Machine-learning estimates, not calculations

We ran ML-estimated HSE06 on an interstitial Co atom adjacent to Sn on the In sublattice in crystalline InGaZnO4, with Ga and Zn ordered in rows (remark: shallow levels aren't counted) and found that its transition level above valence band (+3/+2) is 1.46 eV. When an extra Co atom between lattice sites paired with interstitial O at nearest-neighbour distance in β-Ga2O3 (C2/m) is calculated with ML-HSE06 (remark: shallow levels aren't counted), the transition level for 0/-1 relative to the VBM is 3.33 eV. We ran surrogate HSE06 on Li replacing a Ga atom paired with a Si_N substitution in wurtzite GaN (P63mc) (remark: shallow levels aren't counted) and found that its ε(+1/-1) − E_V is 1.85 eV. We ran surrogate HSE06 on the Sn_B-B_i pair in BN (F-43m) (remark: shallow levels aren't counted) and found that its transition level above valence band (+2/+1) is 3.16 eV.